# Output of a DFT surrogate for possibly hypothetical materials (not simulated directly)

Task: estimate the ML-r2SCAN result for AlSc (211) [#221].
Answer: γ_surf 1.5 J/m²

Q: What does ML-r2SCAN give for InMg3Sr (10-2) [#11]?
A: The γ_surf is 0.7 J/m².

Task: estimate the ML-r2SCAN+rVV10 result for the (21-30) surface of dicesium disulfide (Cs2S2) [#194].
Answer: γ_surf 0.3 J/m²

Q: What does ML-r2SCAN give for Au5Bi4Cs5Hg (10-1) [#12]?
A: The γ_surf is 0.2 J/m².

Q: What does ML-r2SCAN give for GeSc2SiTi2 (001) [#11]?
A: The γ_surf is 1.5 J/m².

Task: estimate the ML-r2SCAN result for Ba3CdCs2Ge3Mg (210) [#14].
Answer: γ_surf 0.4 J/m²

Q: What does ML-r2SCAN give for IrScSe3 (103) [#62]?
A: The γ_surf is 0.7 J/m².

Q: What does ML-r2SCAN give for IrSbSr (010) [#12]?
A: The γ_surf is 0.9 J/m².

Task: estimate the ML-r2SCAN result for Ga7Gd24O48Sc (001) [#8].
Answer: γ_surf 1.2 J/m²

Task: estimate the ML-r2SCAN result for B2CS2Zr3 (11-20) [#156].
Answer: γ_surf 2.0 J/m²

Q: What does ML-r2SCAN+rVV10 give for AgCu2F9In2Rb4 (001) [#9]?
A: The γ_surf is 0.3 J/m².

Q: What does ML-r2SCAN+rVV10 give for GaInO2 (10-1) [#11]?
A: The γ_surf is 0.7 J/m².

Task: estimate the ML-r2SCAN result for Ga4Zn (015) [#71].
Answer: γ_surf 0.5 J/m²

Q: What does ML-r2SCAN give for C8NaSb2TaZr8 (11-20) [#156]?
A: The γ_surf is 1.9 J/m².

Q: What does ML-r2SCAN give for AuTe2Y (001) [#38]?
A: The γ_surf is 0.3 J/m².

Task: estimate the ML-r2SCAN result for the (10-11) surface of Hf2SnMg3 [P63/mmc].
Answer: γ_surf 1.2 J/m²